These calculated values have been blurred a little, so none is exact

- polar orthorhombic HfO2 (Pca21), Y on the Hf sublattice in the first coordination shell of the La-on-Hf substitution: approximate HSE06 (remark: the host may rearrange around La_Hf–Y_Hf(+2); the host may rearrange around La_Hf–Y_Hf(+1)) ε(+2/+1) referenced to the valence band edge 0.47 eV
- α-Al2O3 (R-3c), C-on-O substitution in the first coordination shell of the Zr-on-Al substitution: approximate HSE06 ε(+1/0) above the valence band maximum 3.09 eV
- c-Si, Pt on Si's site next to interstitial Na: approximate HSE06 0/-1 thermodynamic level (from VBM) 0.43 eV
- 4H-SiC (P63mc), Mg on the Si sublattice and C on the Si sublattice side by side: approximate HSE06 transition level above valence band (0/-1) 0.75 eV